Machine-learning estimates, not calculations

ML-estimated r²SCAN+rVV10 predicts that CsCl-type TbMg(110) grown on cubic V3Si(110) has a work of separation of 2.9 J m⁻².